{"compound": "TaCu₂AgSe₄", "space_group": "P4̄2m", "system": "Cdᵢ defect", "method": "an ML model of the study of a defect (r²SCAN, against HSE06's band edges)", "remark": "further charges may be stable", "defect formation energy E_f (EF at midgap, most favorable chemical potentials) [eV]": 2.78}
{"compound": "InGa3N4", "space_group": "Cm", "system": "Pd on In's site", "method": "an ML model of the study of a defect (r²SCAN, against HSE06's band edges, with one trapped carrier's self-interaction removed)", "remark": "further charges may be stable", "defect formation energy E_f (EF at midgap, most favorable chemical potentials) [eV]": 5.15}
{"compound": "Pd₂CuZnLa₄O₁₂", "space_group": "Cm", "system": "Zn_Pd defect, under the most favorable growth conditions for the defect", "method": "ML-r²SCAN with HSE06 band edges", "remark": "further charges may be stable", "formation energy with the Fermi level at midgap [eV]": 0.77}
{"compound": "Ba2Cu2S3", "space_group": "C2/m", "system": "interstitial F", "method": "an ML model of the study of a defect (r²SCAN+rVV10, against HSE06's band edges)", "remark": "further charges may be stable", "defect formation energy E_f (EF at midgap, most favorable chemical potentials) [eV]": 0.71}
{"compound": "InNbO4", "space_group": "P2/c", "system": "Mn on In's site, in the growth that favours it most", "method": "ML-r²SCAN with HSE06 band edges", "remark": "further charges may be stable", "formation energy with the Fermi level at midgap [eV]": 0.05}
{"compound": "Ba4Zn4Ge19", "space_group": "I-43m", "system": "Ga on Ge's site", "method": "an ML model of the study of a defect (r²SCAN, against HSE06's band edges)", "remark": "further charges may be stable", "defect formation energy E_f (EF at midgap, most favorable chemical potentials) [eV]": 0.01}
{"compound": "Al₂Ga₄In₂SbAs₇", "space_group": "Pm", "system": "Hᵢ defect", "method": "an ML model of the study of a defect (r²SCAN+rVV10, against HSE06's band edges)", "remark": "further charges may be stable", "defect formation energy E_f (EF at midgap, most favorable chemical potentials) [eV]": 1.87}
{"compound": "HfO2", "space_group": "Pca21", "system": "interstitial K", "method": "an ML model of the study of a defect (r²SCAN, against HSE06's band edges)", "remark": "further charges may be stable", "defect formation energy E_f (EF at midgap, most favorable chemical potentials) [eV]": 6.71}
{"compound": "Ga₇In₈Er₃Sr₁₄S₄₁", "space_group": "Pc", "system": "Vac_Ga defect, under the most favorable growth conditions for the defect", "method": "ML-r²SCAN with HSE06 band edges", "remark": "further charges may be stable", "formation energy with the Fermi level at midgap [eV]": 1.78}
{"compound": "GeC₂N₄", "space_group": "Pna2₁", "system": "B_C defect", "method": "an ML model of the study of a defect (r²SCAN+rVV10, against HSE06's band edges, with one trapped carrier's self-interaction removed)", "remark": "further charges may be stable", "defect formation energy E_f (EF at midgap, most favorable chemical potentials) [eV]": 1.60}
{"compound": "BaMg3TiN4", "space_group": "Cm", "system": "La on Ba's site, in the growth that favours it most", "method": "ML-r²SCAN with HSE06 band edges", "remark": "further charges may be stable", "formation energy with the Fermi level at midgap [eV]": -0.24}
{"compound": "SrGeTeO₆", "space_group": "P312", "system": "F_O defect, under the most favorable growth conditions for the defect", "method": "ML-r²SCAN with HSE06 band edges", "remark": "further charges may be stable", "formation energy with the Fermi level at midgap [eV]": 0.59}